Estimated by a model fitted to DFT

Compound	Functional	Remark	Work of separation [J/m²]
Nd$_2$O$_2$Se(01-11) [P-3m1]/BiOI(001) [P4/nmm] interface	ML-r2SCAN+rVV10	-	0.42
Im-3m Ta(100) on Ia-3 Sc2O3(100)	ML-r2SCAN+rVV10	this method failed a lab check: work of separation	1.54
Zr$_3$Te(101) [I-4]/YH$_2$(111) [Fm-3m] interface	ML-r2SCAN+rVV10	-	1.45
Fm-3m TbAs(100) on Pm-3m HfIr3(111)	ML-r2SCAN+rVV10	-	2.79
In(001) [I4/mmm]/Na$_2$HgO$_2$(110) [I4/mmm] interface	ML-r2SCAN+rVV10	this method failed a lab check: work of separation	0.56
MgO(100) [Fm-3m]/LaAlO$_3$(11-20) [R-3c] interface	ML-r2SCAN+rVV10	-	0.98
Ta-terminated TaN(0001) (ε-TaN structure) with a Sc(0001) overlayer	ML-r2SCAN+rVV10	this method has passed no lab check, and failed one on pairs that react	4.28
Pa-3 PdSb2(100) on Fm-3m KCl(100)	ML-r2SCAN+rVV10	this method failed a lab check: work of separation	0.21
Pm-3m NbIr3(100) on P-43m Cu3VSe4(100)	ML-r2SCAN+rVV10	this method failed a lab check: work of separation	2.02
HoTl(110) [Pm-3m]/BeSe(110) [F-43m] interface	ML-r2SCAN+rVV10	this method failed a lab check: work of separation	1.22
BaO-terminated BaTiO$_3$(001) (cubic perovskite type) with a Sn(100) overlayer	ML-r2SCAN+rVV10	this method failed a lab check: a work of adhesion's change between two substrates	0.51
YPt$_2$(100) [Fd-3m]/Ti$_2$AlN(0001) [P6$_3$/mmc] interface	ML-r2SCAN+rVV10	-	4.06